* Pb2PdI6 in P21/c, (010) surface, from the bulk band edges: ML-r2SCAN+rVV10 ionisation energy 6.16 eV
* β-Ga2O3–β-Al0.25Ga1.75O3 heterointerface on a (010) β-Al0.25In0.5Ga1.25O3 substrate: an ML model of a dielectric-dependent hybrid + SOC (remark: this method failed a lab check) valence band offset ΔE_v (positive if lower in β-Al0.25Ga1.75O3) -0.02 eV
* Hf3Zr15Nb6CoSb8 in Fddd, orthorhombic: ML-DFT-PBEsol shear modulus 60 GPa
* Al3Cu6As5 in Pa-3, (100) surface: ML-r2SCAN+rVV10 specific surface energy 0.84 J/m2
* film of Pt7Cu on AlGaN2 (10-10): ML-r2SCAN with HSE06 band edges (remark: this method failed a lab check) Φ_Bn 2.29 eV
* BaWO4 (101) (scheelite type)/Pt (001) interface: ML-r2SCAN+rVV10 with HSE06 band edges Φ_Bn 3.26 eV
* In0.125Ga0.875As0.125Sb0.875/In0.4375Al0.5625As0.4375Sb0.5625 on InAs0.6875Sb0.3125(001): ML-HSE06 + SOC (remark: this method failed a lab check) valence band offset ΔE_v (positive if lower in In0.4375Al0.5625As0.4375Sb0.5625) 0.43 eV
* a-(ZrO2)0.98(Nb2O5)0.02: ML-r2SCAN+rVV10 (remark: a learned potential made the glass) mass per unit volume 5.51 g/cc
* Sr2CoIrO6 in P-1, triclinic, at a temperature of 300 K: ML-r2SCAN+U k_L (no isotope scattering) 2.35 W/(m K)
* TaNi2 (001) [I4/mmm] contact to BaZrO3 (100) [Pm-3m]: ML-r2SCAN+rVV10 with HSE06 band edges (remark: this method failed a lab check) Φ_Bn 1.36 eV
* amorphous Fe47Ni21B10P22: ML-DFT-r2SCAN (remark: a learned potential made the glass) E_form -0.16 eV atom⁻¹
* calcium iodide in P-6, hexagonal, at a temperature of 300 K: ML-r2SCAN+rVV10 k_L (no isotope scattering) 0.92 W/(m K)
* CoAl (100) [Pm-3m]/SrMg2N2 (0001) [P-3m1], lattice match 2: ML-r2SCAN+rVV10 (remark: this method failed a lab check) work of separation W_sep 2.36 J/m2
* RbBiSb2As2H8Cl16 in C2/c, monoclinic: ML-r2SCAN+rVV10 electron band mass 2.30 m0
* Pnma Ca3SiO(001) on Fm-3m LaN(100): ML-r2SCAN+rVV10 with HSE06 band edges valence band offset ΔE_v (positive if lower in LaN) 1.42 eV
* Li2ZrS3 in C2/m, monoclinic, niobium dopant on a zirconium site: an ML model of the study of a defect (r2SCAN+rVV10, against HSE06's band edges) (remark: further charges may be stable) defect formation energy (DFE) with E_F at the center of the band gap, under defect-favoring growth conditions 0.15 eV
* amorphous C88Ni5H7 at 3.199 g/cm³: ML-r2SCAN+rVV10 (remark: a learned potential made the glass) Young's modulus (Y) 676 GPa
* YRh2 (110) [Fd-3m]/NbAs (10-11) [P-62m]: ML-r2SCAN+rVV10 (remark: this method failed a lab check) work of separation W_sep 3.38 J/m2
* a-(ZrO2)0.59(HfO2)0.26(BaO)0.15: ML-r2SCAN+rVV10 (remark: a learned potential made the glass) mass per unit volume 6.36 g/cc
* Si-ended La2SiO5 (010) (X1 oxyorthosilicate type)/Y (0001) interface: ML-r2SCAN+rVV10 with HSE06 band edges Φ_Bn 1.21 eV
* Ag (100) contact to single-layer HfS2: ML-r2SCAN+rVV10 with HSE06 band edges (remark: this method failed a lab check) Φ_Bn 0.25 eV
* BaAgB3S6 in Cc, monoclinic, boron antisite on the silver site, in the growth limit that most favours this defect: ML-r2SCAN with HSE06 band edges (remark: further charges may be stable) defect formation energy E^f for a mid-gap Fermi level 2.41 eV
* Sr4SiP4 in P4_2/nmc, tetragonal, (110) slab: ML-RPBE OH adsorption energy (RPBE) -0.55 eV
* CuSn2O5 in Cmcm, orthorhombic, tin antisite on the copper site: ML-DFT-HSE06 (remark: further charges may be stable) E(+/0) - E_VBM 2.61 eV
* TaW2N5 in Cmcm, neutral N vacancy, N-rich: ML-DFT-r2SCAN defect formation energy 1.41 eV
* Ru (11-20) contact to single-layer h-BN: ML-r2SCAN+rVV10 unrelaxed work of adhesion 1.19 J/m2
* Pd2Sn3In3 in P-62m, hexagonal: ML-DFT-r2SCAN shear modulus 17.5 GPa
* Ca2C2Sn in P4/mbm, tetragonal: ML-DFT-r2SCAN predicted E_gap 0.00 eV
* CdIn4Sb4Te in R3m, rhombohedral, (10-11) slab: ML-r2SCAN+rVV10 specific surface energy 0.62 J/m2
* Mg3WPd12 in P4/mmm, tetragonal, (100) slab: ML-DFT-r2SCAN vacuum work function 4.50 eV
* Sr2B5O9(OH) in Cm: ML-DFT-r2SCAN predicted E_gap 5.77 eV
* Pb2TiO6 in P6_3/mmc, hexagonal, palladium dopant on an oxygen site, in the growth limit that most favours this defect: ML-r2SCAN with HSE06 band edges (remark: further charges may be stable) defect formation energy E^f for a mid-gap Fermi level 1.41 eV